Machine-learned estimates follow: all values approximate what the named method would give, and none is a calculation or measurement. Some random noise has been added.

Density functional theory with ML-estimated r2SCAN+rVV10 puts the interfacial work of separation (both surfaces relaxed, impurity retained by the one that binds it more strongly) for the Sn(100)/HfC(001) (rock salt structure) junction incorporating 0.17 ML of Zr (remark: this method has passed no lab check, and failed one on pairs that react) at about 1.6 J/m2.
The ML-estimated r2SCAN number for the work of separation (relaxed separated slabs minus the joined interface, per unit area, with the impurity on its preferred side) of an overlayer of NiAl(110) on baddeleyite-type HfO2(111) with H impurities at 8.9e14 cm⁻² at the buried interface (remark: not checked against measurements) is 0.69 J/m2.
In this work, the relaxed film-substrate work of separation for the Cu(111)-on-zircon-type HfSiO4(101) interface carrying 8.0 S atoms per square nanometre (remark: not checked against measurements) at the ML-estimated r2SCAN level is 0.3 J/m².
ML-estimated r2SCAN+rVV10 | Os(0001)/B-type pentoxide-type Nb2O5(111) with O impurities at 4.0e14 cm⁻² between film and substrate (remark: this method failed a lab check: a work of adhesion's change between two substrates) | work of separation (relaxed, with the impurity staying on whichever surface gives the lower energy) | 1.50 J/m2
ML-estimated r2SCAN+rVV10 predicts the interfacial work of separation (both surfaces relaxed, impurity retained by the one that binds it more strongly) for a film of Rh(111) on CoSi(001) (FeSi structure) with an amount of O equivalent to 0.53 ML at the interface (remark: this method has passed no lab check, and failed one on pairs that react) to be 2.2 J/m².
If ML-estimated r2SCAN+rVV10 is used for a film of In(101) on Ti5Si3(10-10) (Mn5Si3 structure) with 9.7 atoms of Mn per square nanometre at the interface (remark: this method has passed no lab check, and failed one on pairs that react), the resulting work of separation is 2.9 J/m2.
The table lists the ML-estimated r2SCAN+rVV10 relaxed separation work for Cu(111) bonded to Sr-ended SrMoO3(001) (cubic perovskite structure) with F at a coverage of 0.27 ML in between (remark: this method has passed no lab check, and failed one on pairs that react) as about 0.7 J/m².
Method: ML-estimated r2SCAN; property: relaxed interfacial work of separation; structure: an interface holding 8.4 P atoms per square nanometre between In(101) and β-gallia-type Al2O3(100) (remark: not checked against measurements); value: 0.1 J/m2.
With exchange and correlation described by ML-estimated r2SCAN+rVV10, the relaxed separation energy per unit area for Hf(0001) bonded to Ta2C(01-11) (anti-CdI2 structure) with C at 0.58 monolayer coverage in between (remark: this method has passed no lab check, and failed one on pairs that react) is 4.7 J/m2.
The relaxed work of separation that ML-estimated r2SCAN+rVV10 assigns to Ta-ended tungsten carbide-type TaN(0001) covered first with 11.4 atoms/nm² of N and then with Nb(110) (remark: this method has passed no lab check, and failed one on pairs that react) is about 5.1 J/m2.
For the Cu(001)/HfO2(110) (polar orthorhombic hafnia structure) stack with 9.6e14 atoms/cm² of B between the layers (remark: this method failed a lab check: a work of adhesion's change between two substrates), the work of adhesion (energy per area to part the interface into relaxed surfaces, leaving the impurity where the energy is lower) at the ML-estimated r2SCAN+rVV10 level of theory is 1.6 J/m².
The ML-estimated r2SCAN+rVV10 number for the work of adhesion (energy per area to part the interface into relaxed surfaces, leaving the impurity where the energy is lower) of Al(001) on C40-type TaSi2(0001) with N at 1/3 monolayer coverage trapped beneath the film (remark: this method has passed no lab check, and failed one on pairs that react) is about 2.59 J/m².
Our ML-estimated r2SCAN+rVV10 estimate of the relaxed work of separation (impurity left on the energetically preferred surface) for a film of Ru(0001) on MgO(110) (rock salt structure) with 1.0e15 B atoms per square centimetre at the interface (remark: this method failed a lab check: a work of adhesion's change between two substrates) is 3.5 J/m².
At the ML-estimated r2SCAN+rVV10 level, the relaxed work of separation for the Cr(110)-on-YOF(0001) (rhombohedral oxyfluoride structure) interface carrying 12.1 atoms/nm² of Cl (remark: this method failed a lab check: a work of adhesion's change between two substrates) is 0.2 J/m².
System: Ni(111) bonded to zircon-type HfSiO4(100) with a sheet density of 5.1e14 Cl atoms per cm² in between (remark: not checked against measurements); functional: ML-estimated r2SCAN; work of separation (relaxed separated slabs minus the joined interface, per unit area, with the impurity on its preferred side): 0.1 J/m².
